Neural-network predictions for possibly hypothetical materials (not calculations):

A (1 0 0) slab of In4BeZnS8 (F-43m) (from the bulk band edges) was studied in ML-r²SCAN, where its IP equals 6.3 eV. Within ML-PBE0, Ca vacancy in CaO (Fm-3m) (remark: further charges may be stable) is found to have a (0/+) charge transition level above the VBM of 0.6 eV. Within ML-r²SCAN, Ta3Sr2Ba4N9 (C2/c) is found to have an ε_∞ (r2SCAN) of 5.2. Within ML-HSE06, Ca-site Dy in Bi2CaBa2 (Cmc2_1) (remark: further charges may be stable; 4f levels left out) is found to have a (0/+) charge transition level above the VBM of 1.4 eV. A dilute Nb solute in P (Cmce) was studied in ML-r2SCAN+rVV10, where its dissolution energy from the elemental solute equals 0.2 eV. A neutral O vacancy in Fe2(SeO4)3 (R-3) (O-rich) was studied in ML-r2SCAN+rVV10, where its defect formation enthalpy ΔH_f equals 1.5 eV. a CdMgS (87.5% Cd)/In0.1875Al0.75Ga0.0625As0.625Sb0.375 heterostructure on a (001) InP substrate was studied in ML-HSE06+SOC (remark: this method failed a lab check), where its conduction band offset (second layer relative to the first layer) equals 0.9 eV. Within ML-RPBE, a (0 0 1) slab of Y3AsSe3 (P2_1/m) is found to have a H adsorption energy (RPBE) of 0.8 eV. Within ML-r2SCAN+rVV10, amorphous MgO-Nb2O5 (25.8 mol% Nb2O5, balance MgO) (remark: a learned potential made the glass) is found to have a formation energy E_f of -2.9 eV atom⁻¹. the Rh3Te2/Ge (110) metal-semiconductor junction was studied in ML-r²SCAN, where its interfacial energy equals 0.0 J m⁻². BeYB (P-6m2) was studied in ML-r²SCAN, where its predicted band-gap energy equals 0.0 eV. PdCu on SiGe(001) was studied in ML-r2SCAN with HSE06 band edges (remark: this method failed a lab check), where its electron barrier height equals 0.7 eV. Within ML-r²SCAN, MoCrBiO6 (P-1) is found to have a m_e* of 2.1 m₀. Within ML-r2SCAN+rVV10 with HSE06 band edges, H at an interstitial site in Li3SbSe2S2 (C2) (remark: further charges may be stable) is found to have a (−/0) charge transition level above the VBM of 1.9 eV. a crystalline NbTlN2/HfO2 gate stack was studied in ML-r²SCAN (remark: a learned potential made the glass; this method failed a lab check), where its Φ_m,eff equals 4.1 eV. The (010) surface of Y7In3N2 (Cmmm) was studied in ML-r2SCAN+rVV10, where its WF equals 3.3 eV.